Surrogate-model predictions

{"formula": "wurtzite GaN", "sg": "P6₃mc", "case": "Naᵢ-Ca_{Ga}", "xc": "ML-hybrid DFT (HSE06)", "binding energy of the complex (neutral pair from neutral constituents, energy released on pairing) [eV]": 3.32}
{"formula": "β-Si3N4", "sg": "P63/m", "case": "Al on Si's site next to Zr on Si's site", "xc": "ML-hybrid DFT (HSE06)", "binding energy of the complex (EF at the CBM, energy released on pairing) [eV]": -0.94}
{"formula": "wurtzite ZnO", "sg": "P63mc", "case": "Ag on Zn's site next to a vacancy of Zn", "xc": "ML-predicted hybrid DFT (HSE06)", "binding energy of the complex ((Ag_{Zn}-V_{Zn})• formed from Ag_{Zn}× + V_{Zn}•, energy released on pairing) [eV]": 0.86}
{"formula": "HfZrO₄", "sg": "Pc", "case": "Sr_{Hf}-Ge_{Zr}, ordered alloy structure", "xc": "ML-estimated hybrid DFT (HSE06)", "binding energy of the complex ((Ge_{Zr}-Sr_{Hf})′′ formed from Ge_{Zr}× + Sr_{Hf}′′, energy released on pairing) [eV]": 0.49}
{"formula": "rutile SnO₂", "case": "V_{Sn}-B_{Sn}", "xc": "ML-predicted hybrid DFT (HSE06)", "binding energy of the complex (EF at the VBM, energy released on pairing) [eV]": 1.92}
{"formula": "InGaZnO4", "sg": "P2/m", "case": "Ge on Ga's site next to a vacancy of Ga, an ordered alloy", "xc": "ML-hybrid DFT (HSE06)", "binding energy of the complex (EF at the CBM, energy released on pairing) [eV]": 1.34}
{"formula": "4H-SiC", "sg": "P63mc", "case": "Bi on C's site next to Mg on Si's site", "xc": "ML-estimated hybrid DFT (HSE06)", "binding energy of the complex ((Bi_{C}-Mg_{Si})• formed from Bi_{C}• + Mg_{Si}×, energy released on pairing) [eV]": 2.29}
{"formula": "α-quartz SiO2", "sg": "P3221", "case": "Hf on Si's site next to Li on Si's site", "xc": "estimated hybrid DFT (HSE06)", "binding energy of the complex ((Hf_{Si}-Li_{Si})× formed from Hf_{Si}× + Li_{Si}×, energy released on pairing) [eV]": 1.72}
{"formula": "2H-AlN", "case": "Oᵢ-Mg_{Al}", "xc": "surrogate hybrid DFT (HSE06)", "binding energy of the complex ((Mg_{Al}-Oᵢ)′′′ formed from Mg_{Al}′ + Oᵢ′′, energy released on pairing) [eV]": -0.73}
{"formula": "diamond cubic Si", "sg": "Fd3̄m", "case": "Zn_{Si}-Au_{Si}", "xc": "ML-hybrid DFT (HSE06)", "binding energy of the complex ((Au_{Si}-Zn_{Si})′′ formed from Au_{Si}× + Zn_{Si}′′, energy released on pairing) [eV]": 1.12}
{"formula": "2H-WSe₂", "case": "Nb_{W}-Mo_{W}", "xc": "surrogate hybrid DFT (HSE06)", "binding energy of the complex ((Mo_{W}-Nb_{W})′ formed from Mo_{W}× + Nb_{W}′, energy released on pairing) [eV]": -0.17}
{"formula": "monoclinic HfO2", "sg": "P21/c", "case": "As on Hf's site next to interstitial vanadium (V, which isn't a vacancy)", "xc": "surrogate hybrid DFT (HSE06)", "binding energy of the complex ((As_{Hf}-vanadiumᵢ)′′ formed from As_{Hf}′ + vanadiumᵢ′, energy released on pairing) [eV]": 1.93}
{"formula": "monoclinic ZrO₂", "sg": "P2₁/c", "case": "Cᵢ-Al_{Zr}", "xc": "estimated hybrid DFT (HSE06)", "binding energy of the complex ((Al_{Zr}-Cᵢ)••• formed from Al_{Zr}′ + Cᵢ••••, energy released on pairing) [eV]": 2.42}
{"formula": "rutile GeO2", "sg": "P42/mnm", "case": "Mn on Ge's site next to S on O's site", "xc": "ML-estimated hybrid DFT (HSE06)", "binding energy of the complex ((Mn_{Ge}-S_{O})••••• formed from Mn_{Ge}• + S_{O}••••, energy released on pairing) [eV]": 0.21}
{"formula": "hexagonal La₂O₃", "case": "Si_{La}-Be_{La}", "xc": "surrogate hybrid DFT (HSE06)", "binding energy of the complex (neutral pair from neutral constituents, energy released on pairing) [eV]": 4.17}
{"formula": "cubic In₂O₃", "case": "Ca_{In}-Ba_{In}", "xc": "surrogate hybrid DFT (HSE06)", "binding energy of the complex (neutral pair from neutral constituents, energy released on pairing) [eV]": 0.83}
{"formula": "zinc-blende InP", "sg": "F-43m", "case": "Cd on In's site next to interstitial F", "xc": "ML-hybrid DFT (HSE06)", "binding energy of the complex ((Cd_{In}-Fᵢ)′′ formed from Cd_{In}′ + Fᵢ′, energy released on pairing) [eV]": -0.34}
{"formula": "alpha-Al₂O₃", "sg": "R3̄c", "case": "Niᵢ-Si_{Al}", "xc": "surrogate hybrid DFT (HSE06)", "binding energy of the complex ((Si_{Al}-Niᵢ)••• formed from Si_{Al}• + Niᵢ••, energy released on pairing) [eV]": -0.76}
{"formula": "monoclinic Ga₂O₃", "case": "V_{Ga}-Ag_{Ga}", "xc": "surrogate hybrid DFT (HSE06)", "binding energy of the complex ((Ag_{Ga}-V_{Ga})′′′′′ formed from Ag_{Ga}′′ + V_{Ga}′′′, energy released on pairing) [eV]": -1.44}
{"formula": "cubic Sc₂O₃", "sg": "Ia3̄", "case": "V_{Sc}-Mg_{Sc}", "xc": "ML-hybrid DFT (HSE06)", "binding energy of the complex ((Mg_{Sc}-V_{Sc})′′ formed from Mg_{Sc}′ + V_{Sc}′, energy released on pairing) [eV]": 0.31}
{"formula": "BN", "sg": "F-43m", "case": "Si on N's site next to interstitial K", "xc": "ML-estimated hybrid DFT (HSE06)", "binding energy of the complex (EF at the CBM, energy released on pairing) [eV]": 1.13}
{"formula": "cubic Y2O3", "sg": "Ia-3", "case": "As on Y's site next to interstitial vanadium (V, which isn't a vacancy)", "xc": "ML-hybrid DFT (HSE06)", "binding energy of the complex ((As_{Y}-vanadiumᵢ)′′′ formed from As_{Y}′′ + vanadiumᵢ′, energy released on pairing) [eV]": 2.52}
{"formula": "sphalerite-type CdTe", "case": "Fᵢ-C_{Cd}", "xc": "ML-predicted hybrid DFT (HSE06)", "binding energy of the complex ((C_{Cd}-Fᵢ)′ formed from C_{Cd}× + Fᵢ′, energy released on pairing) [eV]": 0.37}
{"formula": "zinc-blende GaAs", "case": "W_{Ga}-Be_{Ga}", "xc": "ML-estimated hybrid DFT (HSE06)", "binding energy of the complex (neutral pair from neutral constituents, energy released on pairing) [eV]": 1.3}